Throughout this document, values are a machine-learned model's estimates of what the named functional would produce, not calculations or measurements. Some random noise has been added.

What does ML-predicted HSE06 give for the binding energy (neutral pair relative to its separate neutral parts, positive if bound) of the centre in Ge (Fd-3m) resulting from the capture of the Ag interstitial by a vacancy? about 3.2 eV.
The entry for a single Cd atom replacing Sn next to Co substituting for Sn in rutile SnO2 (remark: all defects neutral) records the ML-predicted HSE06 binding energy as 0.8 eV.
Within ML-predicted r2SCAN, the interfacial segregation energy (energy at the preferred interface site, taking the semiconductor interior as zero) for the In-on-Si substitution sitting between the amorphous Sc0.9Al0.1O1.5 film and the Si(001) surface (remark: an idealized interface; a learned potential made the glass) comes to -0.17 eV.
The ML-predicted r2SCAN functional places the segregation energy (minimum dopant energy over interface sites minus its energy within the semiconductor) for substitutional P at the buried interface of ZrGe2-covered Ge(110) (remark: an idealized interface) at about -1.34 eV.
The ML-predicted HSE06 prediction for the interstitial binding energy (relative to the existing neutral cluster and a distant neutral interstitial, positive if bound) of an interstitial Li atom trapped by a vacancy whose nearest neighbours include two As in germanium is about 2.0 eV.
